Formula & Space group & Case & Method & Remark & Donor level (+/0) above E$_{v}$ [eV] \\
\hline
Be$_{2}$Ti$_{2}$As$_{3}$P & C2 & Li on the Be site & ML-HSE06 & further charges may be stable & 0.02 \\
GaAs & F$\bar{4}$3m & O on the As site & ML-HSE06 & further charges may be stable & 0.75 \\
ordered MgTe$_{0.5}$Se$_{0.5}$ & P3m1 & Mn on the Mg site & ML-r²SCAN+rVV10 with HSE06 band edges & further charges may be stable & 0.06 \\
YWN$_{3}$ & C2/c & Li at an interstitial site & ML-HSE06 & further charges may be stable & 3.05 \\
AlAs & F$\bar{4}$3m & Si on the Al site & ML-r²SCAN with HSE06 band edges & further charges may be stable & 2.00 \\
Mg2SnSiP4 & I-4 & Cu on Sn's site & ML-r²SCAN with HSE06 band edges & further charges may be stable & 0.50 \\
TiV$_{2}$O$_{7}$ & C2/c & Li at an interstitial site & ML-DD-RSH-CAM & further charges may be stable & 3.23 \\
ordered Mg$_{0.25}$Cd$_{0.75}$S & P$\bar{4}$3m & Co on the Mg site & ML-r²SCAN+rVV10 with HSE06 band edges & further charges may be stable & 0.45 \\
K3NiH5 & P4/mbm & H vacancy & ML-DD-RSH-CAM & further charges may be stable & 3.22 \\
Zn$_{2}$BeO$_{3}$ & Imm2 & Pt on the Zn site & ML-r²SCAN with HSE06 band edges & further charges may be stable & 1.71 \\
MgMo$_{3}$O$_{10}$ & P2$_{1}$/c & O self-interstitial & ML-r²SCAN with HSE06 band edges & further charges may be stable & 1.85 \\
Ag$_{2}$BeGeS$_{4}$ & I$\bar{4}$ & Ga on the Ge site & ML-HSE06 & further charges may be stable & 0.08 \\